Surrogate-model predictions

crystal; theory; remark; result
Sr(101̄0) on an Ar(111) substrate; ML-estimated r²SCAN+rVV10; this method failed a lab check: work of separation; interface separation energy 0.07 J m⁻²
film of Zn(0001) on PtSi(111); ML-estimated r²SCAN+rVV10; this method has passed no lab check, and failed one on pairs that react; work of interfacial separation per unit area 1.78 J m⁻²
P-3m1 ZrTe2(0001) on Fd-3m YRh2(111); ML-estimated r²SCAN+rVV10; -; interface separation energy 1.73 J m⁻²
BiScO₃(010) on an AgBr(110) substrate; ML-estimated r²SCAN+rVV10; -; interface separation energy 0.77 J m⁻²
Ba(110) on HfO2(001) (baddeleyite structure); ML-estimated r²SCAN+rVV10; this method failed a lab check: a work of adhesion's change between two substrates; work of interfacial separation per unit area 1.31 J m⁻²
P-6m2 LiPd(10-10) on R-3 CaSnO3(10-14); ML-estimated r²SCAN+rVV10; this method failed a lab check: work of separation; interface separation energy 1.64 J m⁻²
Fm-3m Au(111) on Pnma ZrGe(001); ML-estimated r²SCAN+rVV10; -; interface separation energy 2.3 J m⁻²
cubic GaN(100) on a BaSe(100) substrate; ML-estimated r²SCAN+rVV10; -; interface separation energy 1.96 J m⁻²